Values estimated by a neural network (not simulated directly):

Within ML-DFT (r2SCAN), Ce3DyAl13GaSi2 in P63/mmc is found to have an intrinsic resistivity at 300 K of 31.2 uOhm cm. Within ML-DFT (r2SCAN), amorphous Al63Zn21In16 oxide (remark: a learned potential made the glass) is found to have a static dielectric constant ε_0 of 10.3. Ga on Sr's site in SrClF in P4/nmm was studied in ML-hybrid DFT (HSE06) (remark: further charges may be stable), where its transition level ε(0/+) measured from the VBM equals 3.74 eV. Pd₂ScZn₃ in P6/mmm, No. 191 was studied in ML-DFT (r2SCAN), where its ω_p equals 5.58 eV. Hg0.625Mg0.375Te/Hg0.3125Zn0.5625Cd0.125Te on CdTe(001) was studied in ML-HSE06 with spin–orbit coupling (remark: this method failed a lab check), where its conduction band offset of the second layer with respect to the first layer equals 0.21 eV. Within ML-r2SCAN+rVV10, I4/mmm VNi3(112) on F-43m TaRuSb(100) (remark: this method failed a lab check) is found to have a work per unit area to separate the interface into two free surfaces of 3.66 J/m². Within ML-DFT (r2SCAN), amorphous Y53As37Al10 oxynitride with 35% N (remark: a learned potential made the glass) is found to have a formation energy per atom of -2.41 eV atom⁻¹. monoclinic Li₃TaO₄(001) contacted by cubic TbAs(100) was studied in ML-r2SCAN+rVV10 with HSE06 band edges (remark: this method failed a lab check; 4f levels left out), where its n-type Schottky barrier equals 1.89 eV. Within ML-DFT (r2SCAN), Cs and C on each other's sites in Cs2CN2 in Immm (charge: 0) is found to have a total energy change on exchanging the positions of two nearby atoms of 4.36 eV. the (021) Ag₂HgSe₂SiTe₂ surface in C2, No. 5 was studied in ML-r2SCAN+rVV10, where its ionization potential equals 5.34 eV. Li₂MnO₆Re₂ in P2₁, No. 4 was studied in ML-DFT (r2SCAN), where its formation energy equals -1.86 eV atom⁻¹. Within ML-r2SCAN with HSE06 band edges, interstitial O in PbOS in P213 (remark: further charges may be stable) is found to have a transition level ε(0/+) measured from the VBM of 0.42 eV. Within ML-DFT (r2SCAN), Al₄AuPt₃Y₂ in P4̄m2, No. 115 is found to have an elastic shear modulus of 28.7 GPa. the (010) Ca₆Rh₃Sr₄ surface in P1, No. 1 was studied in ML-DFT (r2SCAN), where its WF equals 2.57 eV. Indium at the cadmium position in ordered Cd₀.₈Zn₀.₂Te in R3m, No. 160 (defect formation energy minimized over growth conditions) was studied in ML-r2SCAN+rVV10 with HSE06 band edges (remark: further charges may be stable), where its formation energy (E_F = E_g/2) equals -0.01 eV. Within ML-DFT (r2SCAN), a ScNiGa₂/GaP(001) Schottky contact is found to have an interface energy E_int of 0.51 J/m².